Surrogate-model predictions

We ran ML-predicted r²SCAN+rVV10 on V(110) on WO3(−101) (monoclinic tungsten trioxide structure) (remark: this method failed a lab check: a work of adhesion's change between two substrates) and found that its W_sep is 2.25 J/m^2.

When a TmIn3 (110)/K3AuO (110) stack is calculated with ML-predicted r²SCAN+rVV10 (remark: this method failed a lab check: work of separation), the W_sep is 0.92 J/m^2.

We ran ML-predicted r²SCAN+rVV10 on a MoP (10-10)/TiO2 (100) (P4_2/mnm) stack (remark: this method failed a lab check: work of separation) and found that its W_sep is 0.69 J/m^2.

When P63/mmc Al5C3N(0001) on Fd-3m ZnGa2O4(111) is calculated with ML-predicted r²SCAN+rVV10, the W_sep is 2 J/m^2.

When a TaSi2 (0001)/Ag2F (10-10) stack is calculated with ML-predicted r²SCAN+rVV10, the W_sep is 2.34 J/m^2.

When a HfW2 (110)/InTaO4 (010) stack is calculated with ML-predicted r²SCAN+rVV10 (remark: this method failed a lab check: work of separation), the W_sep is 2.77 J/m^2.

We ran ML-predicted r²SCAN+rVV10 on Pbca PdSe2(001) on P63/mmc WSe2(0001) and found that its W_sep is 0.35 J/m^2.

We ran ML-predicted r²SCAN+rVV10 on an YbHg (100)/Nb3Se4 (11-20) stack and found that its W_sep is 1.78 J/m^2.